These calculated values have been blurred a little, so none is exact

[approximate HSE06] bixbyite yttrium(III) oxide, aluminum–hafnium complex (AlY–HfY): binding energy Eb for neutral pair from neutral constituents (energy released on pairing) = -0.09 eV
[approximate HSE06] wurtzite GaN (P63mc), As on N's site next to Be on Ga's site (remark: As_N–Be_Ga can rearrange into a lower defect): binding energy Eb for As_N^0 + Be_Ga^0 ⇌ (As_N–Be_Ga)^0 (energy released on pairing) = 1.17 eV
[approximate HSE06] rock-salt magnesia, boron–nitrogen complex (BMg–NO): binding energy Eb for neutral pair from neutral constituents (energy released on pairing) = 4.64 eV
[approximate HSE06] β-carborundum, aluminum–carbon complex (AlSi–CSi) (remark: Al_Si(0) may not be converged): binding energy Eb for Al_Si^0 + C_Si^0 ⇌ (Al_Si–C_Si)^0 (energy released on pairing) = 0.12 eV
[approximate HSE06] wurtzite aluminium nitride (P63mc), beryllium–beryllium complex (BeAl–BeAl): binding energy Eb for neutral pair from neutral constituents (energy released on pairing) = 0.12 eV
[approximate HSE06] h-boron nitride, carbon–vacancy complex (CB–VN) (remark: C_B–v_N can rearrange into a lower defect): binding energy Eb for C_B^+ + V_N^0 ⇌ (C_B–V_N)^+ (energy released on pairing) = 1.51 eV
[approximate HSE06] diamond-cubic germanium (Fd-3m), bismuth–nitrogen complex (BiGe–NGe): binding energy Eb for neutral pair from neutral constituents (energy released on pairing) = 1.17 eV
[approximate HSE06] molybdenite (molybdenum(IV) sulfide) (P63/mmc), nitrogen–hydrogen complex (N_S–H_i): binding energy Eb for N_S^- + H_i^+ ⇌ (N_S–H_i)^0 (energy released on pairing) = 2.95 eV
[approximate HSE06] baddeleyite-type hafnium dioxide, barium–fluorine complex (BaHf–FO): binding energy Eb for Ba_Hf^2- + F_O^+ ⇌ (Ba_Hf–F_O)^- (energy released on pairing) = 1.05 eV
[approximate HSE06] diamond cubic Si (Fd-3m), Pt on Si's site next to Zn on Si's site: binding energy Eb for Fermi level at the valence band maximum (energy released on pairing) = 1.34 eV
[approximate HSE06] rutile SnO2 (P42/mnm), Ga on Sn's site next to Ta on Sn's site: binding energy Eb for Ga_Sn^- + Ta_Sn^+ ⇌ (Ga_Sn–Ta_Sn)^0 (energy released on pairing) = 0.56 eV
[approximate HSE06] α-quartz SiO2 (P3221), S on O's site next to Zr on Si's site: binding energy Eb for neutral pair from neutral constituents (energy released on pairing) = 0.32 eV
[approximate HSE06] monoclinic zirconium oxide (P21/c), niobium–yttrium complex (NbZr–YZr): binding energy Eb for Nb_Zr^+ + Y_Zr^0 ⇌ (Nb_Zr–Y_Zr)^+ (energy released on pairing) = 0.06 eV
[approximate HSE06] cubic diamond (carbon), nitrogen–oxygen complex (NC–OC): binding energy Eb for N_C^0 + O_C^- ⇌ (N_C–O_C)^- (energy released on pairing) = 4.31 eV
[approximate HSE06] InGaZnO4 (indium gallium zinc oxide) (P2/m), hafnium–silicon complex (HfIn–SiGa), atomically ordered alloy: binding energy Eb for neutral pair from neutral constituents (energy released on pairing) = -0.24 eV
[approximate HSE06] beta-Ga2O3 (C2/m), Cl on O's site next to N on O's site: binding energy Eb for Cl_O^+ + N_O^+ ⇌ (Cl_O–N_O)^2+ (energy released on pairing) = -0.33 eV